Learned estimates of DFT results for known or invented materials

ML-r2SCAN+rVV10 with HSE06 band edges gives Ir(111) on Ca-terminated CaSnO3(010) an electron barrier of 1.0 eV.
ML-HSE06 predicts that AgRuS3 (Pca21) has a predicted band gap of 0.0 eV.
ML-r2SCAN predicts that the neutral point defect V(Cu) in magnesium copper oxide MgCuO2 (P4/mmm) (Cu-rich) has a formation energy of 1.6 eV.
ML-r2SCAN+rVV10 predicts that a-La17.6Pb14.6Sc10.7O57.1 (remark: a learned potential made the glass) has a formation energy of -2.9 eV/atom.
ML-r2SCAN+rVV10 predicts that Bi5 Ge2 Te2 (Cmce) has a formation energy of 0.0 eV per atom.
ML-r2SCAN+rVV10 predicts that RuAl(110) on CaCO3(10−14) (remark: this method failed a lab check) has a work of separation of 0.7 J/m².
ML-r2SCAN predicts that RhGe on 3C-SiC(110) has an interface energy of 1.9 J/m².
ML-r2SCAN+rVV10 predicts that amorphous In87Si9Ge4 oxide (remark: a learned potential made the glass) has a Young's modulus of 103 GPa.
ML-r2SCAN+rVV10 with HSE06 band edges predicts that TiN(001) on Mg-ended KMgF3(001) (cubic perovskite structure) has an electron barrier of 2.9 eV.
ML-HSE06 + spin-orbit coupling gives the junction between MgS0.4375Te0.5625 and GaSb, coherently strained to (001)-oriented In0.0625Al0.9375Sb (remark: this method failed a lab check) an electron barrier from the first layer into the second of -0.7 eV.
ML-r2SCAN+U predicts that a (001)-oriented C11H19NO5 surface (P2_1) (from the bulk band edges) has an ionization potential of 5.8 eV.
ML-r2SCAN+rVV10 with HSE06 band edges gives Ir(001) on zinc blende-type SiC(110) an electron barrier of 0.9 eV.
ML-r2SCAN+rVV10 with HSE06 band edges predicts that Fm-3m Mg2Sn(110) covered by Fm-3m Cu(110), coincidence cell 2 (remark: this method failed a lab check) has an electron barrier of 0.1 eV.
ML-r2SCAN+rVV10 predicts that Pm-3m SrTiO3(100) on R-3m Bi2Te2S(0001) (remark: this method failed a lab check) has a work of separation of 0.4 J/m².
ML-r2SCAN predicts that the (100) surface of Cs2Zn2W3O12 (P213) has an ionization potential of 6.5 eV.
ML-r2SCAN+rVV10 gives NiAl(110) on Y2Si2O7(110) (remark: this method failed a lab check) a work of separation of 1.0 J/m².
ML-r2SCAN gives a Zr2Ni contact on BeTe(110) an interface energy of 0.1 J/m².
ML-r2SCAN gives the (011) surface of Ti3V2N5 (P2/c) a surface energy of 1.9 J/m².
ML-r2SCAN+rVV10 gives SnSe2 monolayer in contact with ZrSiSe a unrelaxed work of separation of 0.2 J/m².
ML-r2SCAN gives the neutral point defect v(O) in KHoV2O7·2H2O (P2_1/c) (O-rich) a formation energy of 3.3 eV.
ML-r2SCAN predicts that the Mg-Au-Ga compound Mg4AuGa3 (I4_1/acd) has a plasma frequency of 6.8 eV.
ML-r2SCAN gives a-Si21.1Al9.3Y5.4O64.2 (remark: a learned potential made the glass) a predicted gap with tail states of 4.7 eV.
ML-r2SCAN+rVV10 predicts that a-AsSeS (atomic ratio As:Se:S = 11:71:18) (remark: a learned potential made the glass) has a formation energy of 0.1 eV/atom.
an ML model of a dielectric-dependent hybrid + spin-orbit coupling gives the junction between β-Al0.25In0.25Ga1.5O3 and β-Al1.25Ga0.75O3, coherently strained to (010)-oriented β-Ga2O3 (remark: this method failed a lab check) an electron barrier from the first layer into the second of 1.3 eV.